# Estimates from a network trained on simulations for known or invented materials (not first-principles results)

Calculations on orthorhombic Zn<sub>2</sub>Ga<sub>4</sub>Te<sub>9</sub>As<sub>2</sub>S<sub>2</sub> in Pmmn, No. 59 with ML-r2SCAN and r2SCAN+rVV10 yield an electronic permittivity of 11.2.
With ML-r2SCAN with HSE06 band edges, we obtain for the point defect La<sub>Sr</sub> in δ-strontium metasilicate (in the growth limit that most favours this defect) (remark: further charges may be stable) a formation energy with Fermi level in mid gap of -0.90 eV.
Calculations on Sn vacancy in RaAg2SnSe4 in I222 with ML-r2SCAN+rVV10 with HSE06 band edges (remark: further charges may be stable) yield a transition level above valence band (0/-1) of 0.06 eV.
With ML-r²SCAN, we obtain for Sc2InGa2 in P4/mbm a shear modulus of 55 GPa.
Calculations on Fm-3m CaSe(100) on Fm-3m CaO(100) with ML-r2SCAN+rVV10 (remark: this method failed a lab check) yield a work of separation of 0.50 J/m².
With ML-r2SCAN+rVV10, we obtain for YbLa2Te3 in P-3m1 a formation energy of -1.84 eV/atom.
Calculations on amorphous 81.8La<sub>2</sub>O<sub>3</sub>–18.2BaO (mol%) with ML-r2SCAN+rVV10 (remark: a learned potential made the glass) yield a density of 6.06 g/cm³.
Calculations on Pd(111) on TiC(001) (rock salt structure) with ML-r2SCAN+rVV10 (remark: this method failed a lab check) yield a work of separation of 3.21 J/m².
With ML-r2SCAN+rVV10, we obtain for I4/mmm MoSi2(001) on Fdd2 Au2O3(010), fit 2 (remark: this method failed a lab check) a work of separation of 5.01 J/m².
With ML-r²SCAN, we obtain for largely disordered IrSc on amorphous Al2O3 with 4.5 O/nm² between them (remark: a learned potential made the glass; this method failed a lab check) an effective work function of 3.84 eV.
With ML-r²SCAN, we obtain for tetragonal Nb<sub>3</sub>Zn<sub>2</sub>(001) surface in I4/mmm, No. 139 a work function of 4.22 eV.
With ML-r2SCAN+rVV10, we obtain for monoclinic CsAgZrTe<sub>3</sub> in P2<sub>1</sub>/m, No. 11 an estimated band gap of 0.32 eV.